Machine-learning estimates, not calculations

crystal; method; remark; work of separation [J/m²]
Co2AlSi2(11-20) (P-3m1)/CuAu(101) (P4/mmm) stack; ML-predicted r2SCAN+rVV10; -; 2.72
Nb5Ge3(110) (I4/mcm)/HfGe2(010) (Cmcm) stack; ML-predicted r2SCAN+rVV10; -; 3.38
ScS(100) (Fm-3m)/Si3Ge(110) (P-4m2) [diamond structure (100)] stack; ML-predicted r2SCAN+rVV10; this method failed a lab check: work of separation; 1.19
W2C(010) (Pbcn)/Ag3Sn(100) (Pmmn) stack; ML-predicted r2SCAN+rVV10; -; 2.84
YSi2(103) (I4_1/amd)/NbAu2(11-20) (P6/mmm) stack; ML-predicted r2SCAN+rVV10; -; 2.85
BaCl2(001) (Pnma)/BaCu2S2(001) (Pnma) stack; ML-predicted r2SCAN+rVV10; -; 0.61
Sn(100) deposited on FeB-structured TiB(210); ML-predicted r2SCAN+rVV10; this method has passed no lab check, and failed one on pairs that react; 2.4
W(110) (Im-3m)/MgF2(100) (P4_2/mnm) stack; ML-predicted r2SCAN+rVV10; this method failed a lab check: work of separation; 0.79
Mg(0001) on Al2O3(11−20) (corundum structure); ML-predicted r2SCAN+rVV10; this method failed a lab check: a work of adhesion's change between two substrates; 1.12
LaZn5(0001) (P6/mmm)/ZrN(100) (Fm-3m) stack; ML-predicted r2SCAN+rVV10; -; 1.81
Ir(110) (Fm-3m)/Se(10-10) (P3_121) stack; ML-predicted r2SCAN+rVV10; this method failed a lab check: work of separation; 2.86
VTc(110) (Pm-3m)/TaC(100) (Fm-3m) stack; ML-predicted r2SCAN+rVV10; -; 3.77
V(110) (Im-3m)/BaTiO3(100) (P4mm) stack; ML-predicted r2SCAN+rVV10; this method failed a lab check: work of separation; 3.25
R-3m PdCoO2(0001) on P63/mmc Be(10-10); ML-predicted r2SCAN+rVV10; -; 5.41
AgMg(110) on Nb2O5(100) (B-type pentoxide structure); ML-predicted r2SCAN+rVV10; this method failed a lab check: a work of adhesion's change between two substrates; 1.35
Au(110) (Fm-3m)/Ca2SnO4(010) (Pbam) stack; ML-predicted r2SCAN+rVV10; this method failed a lab check: work of separation; 1.29
Ni(100) (Fm-3m)/Ba2MgWO6(100) (Fm-3m) stack; ML-predicted r2SCAN+rVV10; this method failed a lab check: work of separation; 1.91
NaMgF3(001) (Pnma)/BAsO4(100) (I-4) stack; ML-predicted r2SCAN+rVV10; -; 0.54
HoHg(100) (Pm-3m)/InTe(111) (Fm-3m) stack; ML-predicted r2SCAN+rVV10; -; 2.5
TaMoN(001) (P4/nmm)/HgCdO2(010) (C2/m) stack; ML-predicted r2SCAN+rVV10; this method failed a lab check: work of separation; 2.21
R-3c Ni3C(10-14) on Cc Ga2Se3(010); ML-predicted r2SCAN+rVV10; this method failed a lab check: work of separation; 2.15
Fm-3m ThSe(100) on R-3m CaCN2(01-12); ML-predicted r2SCAN+rVV10; this method failed a lab check: work of separation; 0.63
Dy(10-10) (P6_3/mmc)/BaAg2(011) (Imma) stack; ML-predicted r2SCAN+rVV10; -; 1.43
Al(111) (Fm-3m)/Nb3Pt(100) (Pm-3n) stack; ML-predicted r2SCAN+rVV10; -; 3.78